interface of lanthanum indate with PbZr₀.₂₅Sn₀.₇₅O₃, (001) orientation, at the in-plane lattice constant of NaTaO₃
functional: an ML model of a dielectric-dependent hybrid with spin–orbit coupling
remark: this method failed a lab check
electron barrier from the first layer into the second: -1.38 eV